{"compound": "In", "space_group": "I4/mmm, tetragonal", "system": "Pt at infinite dilution", "method": "ML-DFT-r2SCAN", "solution energy relative to the elemental solute [eV]": -0.41}
{"compound": "Cu", "space_group": "Fm-3m", "system": "dilute Al solute", "method": "ML-DFT-r2SCAN", "solution energy relative to the elemental solute [eV]": -0.76}